Estimates for ideal, clean interfaces

crystal & method & remark & work per unit area to separate the interface into two free surfaces [J/m²] \\
\hline
cubic ThN(111) grown on rhombohedral KNO$_{3}$(11-20) & ML-estimated r²SCAN+rVV10 & this method failed a lab check: work of separation & 5.93 \\